Task: estimate the ML-r2SCAN+rVV10 result for the (100) surface of Ag2SnTe2S (Cmc21).
Answer: valence band maximum below the vacuum level 5.19 eV

Task: estimate the ML-r2SCAN+rVV10 with HSE06 band edges result for trigonal La2O3(0001) deposited on Sb2TeSe2(0001), coincidence cell 2.
Answer: valence band step from Sb2TeSe2 to La2O3 -1.38 eV

Task: estimate the ML-r2SCAN+rVV10 with HSE06 band edges result for CsCuO(100) deposited on HfO2(001) (Pbca).
Answer: valence band step from HfO2 to CsCuO 3.17 eV

Q: What does ML-r2SCAN+D3 give for glassy GeTeS (atomic ratio Ge:Te:S = 27:58:15) (remark: a learned potential made the glass)?
A: The formation energy per atom is -0.01 eV/atom.

Task: estimate the ML-PBEsol+U result for monoclinic barium dihydroxide (Ba(OH)2) (P2_1/c, no. 14).
Answer: total (electronic + ionic) dielectric constant 13.4

Task: estimate the ML-r2SCAN result for trigonal Rb2Pa(PO4)2 (P-3, no. 147).
Answer: effective mass of electrons 10.4 m_0

Q: What does ML-r2SCAN+U give for rhombohedral CsMoReO7 (R3, no. 146)?
A: The effective mass of electrons is 7.8 m_0.

Q: What does ML-r2SCAN give for trigonal Nb10Ge7 (P-31m, no. 162)?
A: The room-temperature resistivity is 89 uOhm cm.

Q: What does ML-r2SCAN+rVV10 give for bilayer FeI3 (remark: this method failed a lab check)?
A: The work of separation is 0.215 J/m².

Q: What does ML-r2SCAN give for a dilute O solute in Zn (Fm-3m)?
A: The heat of solution ΔH_sol from the pure element is -0.74 eV.

Q: What does ML-HSE06 with spin–orbit coupling give for InAs/In0.6875Al0.3125As on In0.9625Ga0.0375P(001) (remark: this method failed a lab check)?
A: The valence band step from In0.6875Al0.3125As to InAs is 0.25 eV.

Task: estimate the ML model of a dielectric-dependent hybrid with spin–orbit coupling result for CaSnO3/CaHfxSn1−xO3 (x = 0.25) on a (001) NdGaO3 substrate (remark: this method failed a lab check).
Answer: valence band step from CaHf0.25Sn0.75O3 to CaSnO3 -0.09 eV

Task: estimate the ML-r2SCAN and r2SCAN+rVV10 result for orthorhombic Fr2PoBr6 (Cmmm, no. 65).
Answer: total (electronic + ionic) dielectric constant 8.1

Task: estimate the ML-r2SCAN result for Ru3Nb/amorphous HfO2 (remark: a learned potential made the glass).
Answer: work of separation W_sep without relaxation 2.43 J/m²

Q: What does ML-r2SCAN give for orthorhombic TaGa2SiBRu4 (Pmmm, no. 47)?
A: The bare plasma frequency ωpl is 4.05 eV.

Task: estimate the ML-r2SCAN result for triclinic Cs5Gd4CuF20 (P-1, no. 2).
Answer: effective mass (holes) 26.0 m_0

Q: What does ML-r2SCAN+rVV10 give for VH3Si2O2Cl2 (P-1)?
A: The effective mass (holes) is 5.8 m_0.

Q: What does ML-r2SCAN give for Zr in Ru at 800 K?
A: The intergranular segregation free energy is -0.61 eV.

Q: What does ML-HSE06 with spin–orbit coupling give for InAs0.9375Sb0.0625/In0.125Al0.875Sb on GaAs(001) (remark: this method failed a lab check)?
A: The conduction band step from InAs0.9375Sb0.0625 to In0.125Al0.875Sb is 0.59 eV.

Task: estimate the ML-r2SCAN+U result for a (100) slab of cubic barium iron tantalate (Ba2FeTaO6) (Fm-3m, no. 225).
Answer: valence band maximum below the vacuum level 3.95 eV

Q: What does ML-r2SCAN+U and HSE06 give for trigonal ScAl2MoO6 (P-3m1, no. 164)?
A: The total (electronic + ionic) dielectric constant is 11.3.

Q: What does ML-HSE06 give for tetragonal PbSnSe4 (P4_122, no. 91)?
A: The estimated energy gap is 0.41 eV.

Q: What does ML-r2SCAN give for hexagonal VEr3Si2 (P6/mmm, no. 191)?
A: The incompressibility is 81 GPa.

Task: estimate the ML-r2SCAN+rVV10 result for tetragonal Nb5W3 (113) (P4/mmm, no. 123).
Answer: vacuum work function 3.99 eV

Q: What does ML-r2SCAN give for cubic Sc12Co6Pd (Im-3, no. 204)?
A: The estimated energy gap is 0.00 eV.

Task: estimate the ML-r2SCAN+rVV10 result for melt-quenched amorphous NbSnSb (atomic ratio Nb:Sn:Sb = 61:17:22) (remark: a learned potential made the glass).
Answer: density 7.93 g/cm3

Q: What does ML-HSE06 with spin–orbit coupling give for Al0.125Ga0.875As0.5625Sb0.4375/AlAs1−xSbx (x = 0.5) on a (001) InP substrate (remark: this method failed a lab check)?
A: The valence band step from AlAs0.5Sb0.5 to Al0.125Ga0.875As0.5625Sb0.4375 is 0.38 eV.

Task: estimate the ML-r2SCAN result for monoclinic RbFrBiF5 (C2/c, no. 15).
Answer: effective mass of electrons 1.42 m_0

Q: What does ML-r2SCAN+U give for triclinic Ba7NiFe8As16O44 (P1, no. 1)?
A: The estimated energy gap is 2.01 eV.

Task: estimate the ML-r2SCAN0 result for monoclinic Na2Li2PuNpO8 (C2/c, no. 15) (remark: without LO-TO splitting).
Answer: maximum zone-center phonon frequency (no LO-TO splitting) 827 cm-1

Q: What does ML-r2SCAN+U give for NiSiO4 (Cmcm) (at 300 K)?
A: The lattice thermal conductivity without isotope scattering is 33 W m⁻¹ K⁻¹.

Task: estimate the ML-r2SCAN+rVV10 with HSE06 band edges result for Ti5Si3(10-10) on top of La2O2Te(101) (remark: this method failed a lab check).
Answer: electron barrier height 0.43 eV